Crystal	Space group	Case	Method	Work function φ [eV]
As₃YIn	P1̄	(111̄) slab	ML-r2SCAN	4.57